Surrogate-model predictions

## Au(001)/FeSi-type CoSi(001) interface
ML-predicted r2SCAN+rVV10 results
remark: this method has passed no lab check, and failed one on pairs that react
work of separation: 2.5 J/m²

## NbSi₂(0001) [P6₂22]/BaZnF₄(010) [Cmc2₁] stack
ML-predicted r2SCAN+rVV10 results
remark: this method failed a lab check: work of separation
work of separation: 0.8 J/m²

## CaMg₂N₂(101̄1) [P3̄m1]/ScVO₄(101) [I4₁/amd] stack
ML-predicted r2SCAN+rVV10 results
work of separation: 1.3 J/m²

## Pm-3m HoHg(110) on R-3m YOF(0001)
ML-predicted r2SCAN+rVV10 results
remark: this method failed a lab check: work of separation
work of separation: 0.8 J/m²

## Hf₂Ge(112) [I4/mcm]/La₂BiO₂(103) [I4/mmm] stack
ML-predicted r2SCAN+rVV10 results
work of separation: 2 J/m²

## I4/mcm Hf2Si(101) on I4/mcm CoSn2(101)
ML-predicted r2SCAN+rVV10 results
work of separation: 2.9 J/m²

## BaBr₂(100) [Pnma]/OsAl₂(001) [I4/mmm] stack
ML-predicted r2SCAN+rVV10 results
work of separation: 0.5 J/m²

## Ti₅Si₃(101̄0) [P6₃/mcm]/Gd₂Ti₂O₇(110) [Fd3̄m] stack
ML-predicted r2SCAN+rVV10 results
remark: this method failed a lab check: work of separation
work of separation: 2.3 J/m²